These calculated values have been blurred a little, so none is exact

[approximate HSE06] monoclinic HfO2 (space group P21/c), nearest-neighbour pair of a single Al atom replacing Hf and Y on the Hf sublattice: binding energy when E_F lies at the conduction band's bottom = 0.11 eV